Output of a DFT surrogate for materials that may not exist (not calculations)

Formula; Symmetry; Method; Remark; Result
NbSi2 contact to CdSe(10-10); -; ML-r2SCAN; -; interface energy 1.47 J/m²
Al5SnSb3Te; P42/mmc; ML-r²SCAN+rVV10; -; mean lattice thermal conductivity with one isotope of each element at 300 K by the Boltzmann equation in r2SCAN 23.5 W/(m K)
bilayer CdP4N2H4Cl2; -; ML-r²SCAN+rVV10; this method failed a lab check; work of separation 0.329 J/m²
non-crystalline As56Se44; -; an ML model of a learned potential; -; density 4.30 g/cm³